Estimated by a model fitted to DFT

- Pm-3n V3Sn(110) on I-43d Cu15Si4(110): ML-predicted r²SCAN+rVV10 work of separation per unit area 4.6 J/m2
- Cu3Ge(100) (Pmmn) on a Ni3C(10-14) (R-3c) substrate: ML-predicted r²SCAN+rVV10 work of separation per unit area 3.5 J/m2
- HfB2(10-11) (P6/mmm) on a LaTe(100) (Fm-3m) substrate: ML-predicted r²SCAN+rVV10 work of separation per unit area 2.3 J/m2
- Pd(001) on NaTaO3(001) (orthorhombic perovskite structure): ML-predicted r²SCAN+rVV10 (remark: this method failed a lab check: a work of adhesion's change between two substrates) interface separation energy 1.1 J/m2
- CuGaS2(110) (I-42d) on a CuI(110) (F-43m) substrate: ML-predicted r²SCAN+rVV10 work of separation per unit area 0.2 J/m2
- LaCd(100) (Pm-3m) on a Ni2B(101) (I4/mcm) substrate: ML-predicted r²SCAN+rVV10 work of separation per unit area 3.6 J/m2
- Ti3O(0001) (P-31c) on a PbSe(111) (Fm-3m) substrate: ML-predicted r²SCAN+rVV10 (remark: this method failed a lab check: work of separation) work of separation per unit area 2.8 J/m2
- Cu2CdSiTe4(001) (I-42m) on a BaSrTi2O6(110) (I4mm) [perovskite (100)] substrate: ML-predicted r²SCAN+rVV10 work of separation per unit area 0.6 J/m2
- Cr3Si(100) (Pm-3n) on a Ni(100) (Fm-3m) substrate: ML-predicted r²SCAN+rVV10 work of separation per unit area 4.8 J/m2
- WC(10-10) (P-6m2) on a TaRu(101) (P4/mmm) substrate: ML-predicted r²SCAN+rVV10 work of separation per unit area 5.2 J/m2
- R-3m PtCoO2(01-12) on Pm-3m Ca3SnO(110): ML-predicted r²SCAN+rVV10 (remark: this method failed a lab check: work of separation) work of separation per unit area 1.6 J/m2
- Cmcm Pd3S(001) on P42/mnm RuO2(110): ML-predicted r²SCAN+rVV10 work of separation per unit area 1.5 J/m2
- CuBSe2(101) (I-42d) on a HfSe3(001) (P21/m) substrate: ML-predicted r²SCAN+rVV10 work of separation per unit area 0.4 J/m2
- Zr2Ni(211) (I4/mcm) on a LaRh(010) (Cmcm) substrate: ML-predicted r²SCAN+rVV10 work of separation per unit area 2.4 J/m2
- Mo3Ga(110) (Pm-3n) on a SnO2(110) (P42/mnm) substrate: ML-predicted r²SCAN+rVV10 (remark: this method failed a lab check: work of separation) work of separation per unit area 2.7 J/m2
- Pt2Ge(10-11) (P-62m) on a CaO(100) (Fm-3m) substrate: ML-predicted r²SCAN+rVV10 (remark: this method failed a lab check: work of separation) work of separation per unit area 1.4 J/m2